Estimated by a model fitted to DFT

Crystal  Functional  Remark  Work of separation [J/m²]
R-3m KSmS2(10-14) on Pm-3m PbTiO3(110)  ML-predicted r²SCAN+rVV10  -  0.94
FeNi3(111) with a Ga(111) overlayer  ML-predicted r²SCAN+rVV10  -  3.31
Cu3NbSe4(100) with a Nb3Pt(100) overlayer  ML-predicted r²SCAN+rVV10  this method failed a lab check: work of separation  1.98
P63/mmc Be(10-10) on R-3m CdCN2(01-12)  ML-predicted r²SCAN+rVV10  this method failed a lab check: work of separation  1.27
P63/mmc Ti3Al(10-10) on Pm-3m TbHg(110)  ML-predicted r²SCAN+rVV10  -  2.94
BeSe(110) with a cubic SrZrO3(110) overlayer  ML-predicted r²SCAN+rVV10  -  1.14
Pd(001) coating on quartz-structured GeO2(0001)  ML-predicted r²SCAN+rVV10  this method failed a lab check: a work of adhesion's change between two substrates  0.55
Pm-3m NbO(100) on R-3m LiRhO2(10-14)  ML-predicted r²SCAN+rVV10  this method failed a lab check: work of separation  4.44
CuGaO2(01-12) with a LaSeF(0001) overlayer  ML-predicted r²SCAN+rVV10  -  0.67
ZnSe(110) with a Rh(111) overlayer  ML-predicted r²SCAN+rVV10  this method failed a lab check: work of separation  1.69
tetragonal GeO2(101) with a Mg3Sb2(10-11) overlayer  ML-predicted r²SCAN+rVV10  -  1.3
Rb2ZnCl4(011) with a TaN(11-20) [P-62m] overlayer  ML-predicted r²SCAN+rVV10  this method failed a lab check: work of separation  0.36